Surrogate-model predictions (not simulated directly)

Mg2OTe in P4/nmm | ML-r²SCAN+rVV10 and r²SCAN | band strength A of the most intense IR absorption: 1277 km/mol
GdSeO3 in Pnma | ML-r²SCAN+U and HSE06 | band strength A of the most intense IR absorption: 709 km/mol